None of the values below was calculated or measured; each is a machine-learned estimate of what the named method would yield. Some random noise has been added.

Turning to tungsten carbide-type TaN(10-10) covered first with a sheet density of 1.1e15 N atoms per cm² and then with W(110) (remark: this method has passed no lab check, and failed one on pairs that react), the ML-r2SCAN+rVV10 relaxed interfacial work of separation amounts to 0.58 J/m2.
Entry for K(110) on Hf-ended aluminium diboride-type HfB2(0001) with an amount of Cl equivalent to 1.17 ML between them (remark: this method has passed no lab check, and failed one on pairs that react): ML-r2SCAN+rVV10 relaxed interfacial work of separation = 0.81 J/m².
The ML-r2SCAN value of the relaxed work of adhesion for CuAu(101) on Ti-ended TiB2(0001) (aluminium diboride structure) with 6.3e14 S atoms per square centimetre between them (remark: not checked against measurements) is 0.55 J/m2.
For the Ce(001)/Zr-ended ZrB2(0001) (aluminium diboride structure) interface after the addition of 1.2e15 Al atoms per square centimetre (remark: not checked against measurements), we find the ML-r2SCAN relaxed separation work to be about 2.59 J/m².
At the ML-r2SCAN level, the interfacial work of separation (both surfaces relaxed, impurity retained by the one that binds it more strongly) for Ni(111) on corundum-type Al2O3(11-20) with B impurities at 8.4e14 cm⁻² trapped beneath the film (remark: not checked against measurements) is 1.60 J/m².
